Properties predicted by machine learning for materials that may not exist (not simulated directly).

In0.0625Al0.3125Ga0.625Sb/Al0.125Ga0.875Sb on GaSb(001)
functional: ML-HSE06+SOC
remark: this method failed a lab check
electron barrier from the first layer into the second: -0.18 eV

interface of CdS1−xSex (x = 0.375) with CdS1−xSex (x = 0.8125), (110) orientation, at the in-plane lattice constant of CdS0.1875Se0.8125
functional: ML-HSE06+SOC
remark: this method failed a lab check
electron barrier from the first layer into the second: 0.00 eV

interface of ZnxCd1−xS (x = 0.3125) with In0.375Ga0.625P0.6875Sb0.3125, (001) orientation, at the in-plane lattice constant of Al0.75Ga0.25As
functional: ML-HSE06+SOC
remark: this method failed a lab check
electron barrier from the first layer into the second: 0.48 eV

Al0.1875Ga0.8125N/In0.1875Al0.125Ga0.6875N on In0.3125Ga0.6875N(0001)
functional: ML-HSE06+SOC
remark: this method failed a lab check
electron barrier from the first layer into the second: -0.42 eV

interface of InxGa1−xAs (x = 0.0625) with ZnS1−xSex (x = 0.625), (001) orientation, at the in-plane lattice constant of GaAs
functional: ML-HSE06+SOC
remark: this method failed a lab check
electron barrier from the first layer into the second: 0.23 eV

interface of Ge with Si1−xGex (x = 0.59375), (110) orientation, at the in-plane lattice constant of GaAs
functional: ML-HSE06+SOC
remark: this method failed a lab check
electron barrier from the first layer into the second: -0.08 eV

interface of CdSe with Zn0.375Cd0.25Mg0.375Se, (001) orientation, at the in-plane lattice constant of GaAs0.625Sb0.375
functional: ML-HSE06+SOC
remark: this method failed a lab check
electron barrier from the first layer into the second: 0.73 eV

interface of InxGa1−xAs (x = 0.375) with Si, (001) orientation, at the in-plane lattice constant of Si0.03Ge0.97
functional: ML-HSE06+SOC
remark: this method failed a lab check
electron barrier from the first layer into the second: -0.34 eV